Estimates, from a fitted model

Columns: ML-estimated thermal conductivity λ [W/(cm K)]; ML-estimated Debye temperature [K]; ML-estimated highest phonon frequency [wavenumbers]; ML-estimated average atomic volume [Å³]; ML-estimated temperature of fusion [kelvin]
Na<sub>2</sub>TeIrO<sub>6</sub> = 0.037 380 759 11.73 1265
cadmium cobaltite = 0.078 440 659 10.40 1835
NaGd(WSe4)2 = 0.012 170 317 25.9 1116
SnLi<sub>2</sub>O<sub>2</sub> = 0.035 360 668 13.38 1066
lutetium(III) selenide = 0.031 220 199 27.0 2003
Mg<sub>2</sub>Ge<sub>0.14</sub>Si<sub>0.86</sub> = 0.044 560 287 21.4 1328
WTiNiO<sub>6</sub> = 0.036 510 907 10.73 1766
Tl<sub>0.62</sub>V<sub>0.38</sub>Te<sub>2</sub> = 0.0047 120 280 31.8 772
Nd<sub>1.8</sub>La<sub>0.2</sub>Si<sub>2</sub>O<sub>7</sub> = 0.015 460 1010 12.97 1795
MnMgLa<sub>2</sub>O<sub>6</sub> = 0.034 470 696 11.71 2156
SrSe4SnAg2 = 0.0049 160 236 26.5 1111
RuSeO<sub>6</sub> = 0.048 270 975 14.07 656
Nb<sub>4</sub>Te<sub>4</sub>S = 0.014 240 368 24.0 1571
Ga<sub>3</sub>Ge<sub>2</sub>Te<sub>6</sub> = 0.013 190 262 29.6 861
CdSnS<sub>2</sub> = 0.012 210 280 23.2 1009
Hf<sub>1.12</sub>Ce<sub>0.0588</sub>Ir<sub>0.9212</sub>Sb<sub>0.9</sub> = 0.031 240 218 20.2 2179
SrPF<sub>7</sub> = 0.014 320 863 13.01 669
NiAlTi = 0.10 460 368 14.15 1549
Cu3Sn0.27Sb0.73S4 = 0.023 290 350 19.59 957
TlAs3PbSe6 = 0.0052 170 250 26.2 727
LaNaGe<sub>2</sub>O<sub>6</sub> = 0.022 410 869 13.69 1534
Sn<sub>0.98</sub>Ge<sub>0.02</sub>S = 0.013 220 282 24.4 1060
Zn<sub>0.96</sub>Hg<sub>0.04</sub>Se = 0.055 260 222 22.9 1654
Zr<sub>0.9</sub>Ti<sub>0.1</sub>FeSb = 0.048 340 283 18.41 1681